Machine-learning estimates, not calculations

1. tungstenite (tungsten disulphide) [P6_3/mmc, No. 194], interstitial Cr adjacent to interstitial K (Cr_i–K_i): ML-HSE06 hybrid DFT pair binding energy ((Cr_i-K_i)[+2] from Cr_i[+1] + K_i[+1], > 0 is attractive) -0.31 eV
2. wurtzite zinc(II) oxide [P6_3mc, No. 186], Na dopant on a Zn site adjacent to a Se dopant on an O site (Na_Zn–Se_O): surrogate HSE06 hybrid DFT pair binding energy (neutral pair from neutral constituents, > 0 is attractive) 1.08 eV
3. zinc-blende cadmium(II) telluride, Na dopant on a Cd site adjacent to interstitial F (Na_Cd–F_i): estimated HSE06 hybrid DFT pair binding energy ((Na_Cd-F_i)[0] from Na_Cd[−1] + F_i[+1], > 0 is attractive) 0.68 eV
4. baddeleyite-type hafnium dioxide, N dopant on an O site adjacent to a Sc dopant on a Hf site (N_O–Sc_Hf): ML-HSE06 hybrid DFT pair binding energy ((N_O-Sc_Hf)[+2] from N_O[+3] + Sc_Hf[−1], > 0 is attractive) 1.29 eV
5. alpha-aluminium oxide, Li dopant on an Al site adjacent to a P dopant on an Al site (Li_Al–P_Al): estimated HSE06 hybrid DFT pair binding energy ((Li_Al-P_Al)[0] from Li_Al[−2] + P_Al[+2], > 0 is attractive) 2.18 eV
6. diamond cubic Si [Fd-3m], Pd on Si's site next to interstitial Si: surrogate HSE06 hybrid DFT pair binding energy (neutral pair from neutral constituents, > 0 is attractive) 2.47 eV
7. zircon-type ZrSiO4, Ga dopant on a Zr site adjacent to interstitial vanadium: estimated HSE06 hybrid DFT pair binding energy ((Ga_Zr-vanadium_i)[−2] from Ga_Zr[−1] + vanadium_i[−1], > 0 is attractive) 1.33 eV
8. diamond-cubic germanium [Fd-3m, No. 227], substitutional Zn adjacent to interstitial Li (Zn_Ge–Li_i): surrogate HSE06 hybrid DFT pair binding energy (neutral pair from neutral constituents, > 0 is attractive) 1.46 eV
9. zinc-blende ZnSe, Zr dopant on a Zn site adjacent to a Zn vacancy (Zr_Zn–V_Zn): ML-estimated HSE06 hybrid DFT pair binding energy ((Zr_Zn-V_Zn)[0] from Zr_Zn[+2] + V_Zn[−2], > 0 is attractive) 1.62 eV
10. 4H-carborundum [P6_3mc, No. 186], interstitial C adjacent to interstitial Cu (C_i–Cu_i): surrogate HSE06 hybrid DFT pair binding energy (Fermi energy at mid-gap, > 0 is attractive) 1.04 eV
11. β-Ga2O3 [C2/m], Li on Ga's site next to interstitial O: surrogate HSE06 hybrid DFT pair binding energy ((Li_Ga-O_i)[−4] from Li_Ga[−2] + O_i[−2], > 0 is attractive) -1.02 eV
12. Si2N2O (disilicon dinitride oxide) [Cmc2_1, No. 36], Sb dopant on a Si site adjacent to an O vacancy (Sb_Si–V_O): ML-predicted HSE06 hybrid DFT pair binding energy (Fermi energy at the valence band edge, > 0 is attractive) -0.57 eV